A fitted model's guesses for known or invented materials (not first-principles results).

- non-crystalline Si0.36La0.3Al0.22Ta0.12O1.8: an ML model of a learned potential ρ 4.51 g/cm3
- non-crystalline Se0.56Te0.41As0.03: ML-r²SCAN+rVV10 (remark: a learned potential made the glass) ρ 5.01 g/cm3